Within ML-r²SCAN, the (211) surface of PAl2 (Fd-3m) is found to have a tensile surface stress averaged over directions of 1.0 N/m.
Within ML-r²SCAN, the PaRb₂F₆ (110) surface (P4₂/mnm, No. 136) is found to have a tensile surface stress averaged over directions of 0.1 N/m.
The (102) surface of KLaGeS4 (P21) was studied in ML-r2SCAN+rVV10, where its tensile surface stress averaged over directions equals 0.1 N/m.
the ZnSiO₃ (010) surface (Pbcn, No. 60) was studied in ML-r2SCAN+U, where its tensile surface stress averaged over directions equals 0.9 N/m.